| Compound | Method | Remark | W_sep [J m⁻²] |
|---|---|---|---|
| film of rhombohedral LiPb(10-11) on antifluorite Na2Te(111) | ML-r2SCAN+rVV10 | this method failed a lab check | 0.46 |
| film of tetragonal TaP(001) on cubic HfO2(110) | ML-r2SCAN+rVV10 | this method failed a lab check | 2.52 |
| film of tetragonal SrGa4(103) on tetragonal CdAs2(100) | ML-r2SCAN+rVV10 | this method failed a lab check | 1.09 |
| film of bcc Na(100) on BaAgAs(10-10) (P-62m) | ML-r2SCAN+rVV10 | this method failed a lab check | 0.84 |
| film of cubic MgSe2(100) on monoclinic ScNbO4(11-1) | ML-r2SCAN+rVV10 | this method failed a lab check | 0.72 |
| film of hexagonal ZrNi3(10-11) on trigonal ZrSe2(0001) | ML-r2SCAN+rVV10 | this method failed a lab check | 1.73 |
| film of orthorhombic Ca3SiO(100) on tetragonal KN3(001) | ML-r2SCAN+rVV10 | this method failed a lab check | 0.68 |
| Ima2 Ba2In2O5(100) on P21/m MoTe2(001) | ML-r2SCAN+rVV10 | this method failed a lab check | 0.79 |